# A fitted model's guesses for materials that may not exist (not simulated directly)

Mg6Sc2AgSb2Rh8 (I4mm) / ML-DFT-r2SCAN / Re ε_r at 633 nm wavelength -2.9